Estimates, from a fitted model

For each compound: ML-estimated atomic volume [Å³]; ML-estimated melting temperature T_m [K]
K₁.₇₅Na₅.₂₅TaAs₄ = 28 1029
Ba₀.₉₇Fe₀.₀₁₉₂In₀.₀₀₀₈Mg₀.₀₀₅CO₃ (R3̄c, #167) = 14.8 1348
Ir₂ZnYbO₈ (Pbca, #61) = 11.6 1400
Mo₂ScSr₂AsO₁₂ = 13.4 1541
Pd₃Cd₄La₃ = 24 1176
Gd₂TeS₂O₁₃ = 14.1 1141
Fe₃ZnN₀.₆O₀.₄ (Pm3̄m, #221) = 11.1 1412
WK₂H₁₀N₂O₁₄ = 11.2 506
La₂P₂AuO = 21 1757
K6CoSe4 = 33 1069
Ca3Ir2O6 = 12.1 1896
AgSmCs₂Cl₆ = 31 961
tantalum dihydride = 7.8 1309
FeSbO = 14.5 1390
SnB4Te2O12 = 12.4 1099
Hf₂SrF₁₀ (C2/c, #15) = 14.7 1149
ZnH₁₀N₂Cl₂F₄ = 10.3 485
CrP₆H₅BrN₂O₄ = 14.8 711
Cs₅LiGe₂NiO₈ = 20 1222
RbTlS₀.₅Cl₁.₅O₈ = 16.4 575
La10GaC18F5 = 16.6 1781
Na₂ZrS₃ = 21 1401
AgY₂NaF₈ = 13.4 1130
CoSr₂Si₂S₇ = 23 1399
Mn2FeS2Te2 = 21 1156
W₂NaYbO₈ = 12.3 1728
LaCS₃F = 20 1092
B₁₀Ba₄CrH₇O₂₄ = 10.9 1135
BaAs₂H₄O₈ = 12.2 826
Al₂ScB₂ = 12.2 1902
K2Cr2Br8O5 = 26 513
Fe₂Cs₂S₃O₁₂ = 15.3 1027